Rough figures, taken from calculations and perturbed at random.

Entry for F on O's site next to a vacancy of Al in alpha-Al2O3 (R-3c): approximate DFT (r2SCAN) (-2/-1) CTL above the VBM = 1.45 eV.
Next is Ga on Ge's site next to Sn on Ge's site in diamond-cubic Ge (Fd-3m), where approximate hybrid DFT (HSE06) puts the pair binding energy (positive means attraction) for Fermi level in the middle of the gap at about -0.45 eV.
Approximate r2SCAN (VASP, relaxed, k points: 4) predicts the change in electron barrier height (ΔΦB,n) for the Ga-for-Si substitution at plane 4, site 4 (4-fold coordinated by Si) in a-Ti0.33Si0.67-on-Si contact sample 1 to be 0.41 eV.
What does approximate HSE06+SOC give for the barrier height for holes going from ZnSe to MgS0.875Se0.125 of the ZnSe/MgSe0.125S0.875 heterojunction (substrate: ZnSe(001))? about 1.4 eV.
System: the Sn-N pair (Sn_Ga–N_i) in wurtzite gallium mononitride; functional: approximate hybrid DFT (HSE06); pair binding energy (positive means attraction) for neutral pair from neutral constituents: about 1.59 eV.
Approximate DFT (r2SCAN) | a Σ3 twist (110) grain boundary in Cu, second form, with its roomy atom taken out and its tight atom taken out, in a 3-fold cell | segregation energy normalised per defect | about -0.10 eV
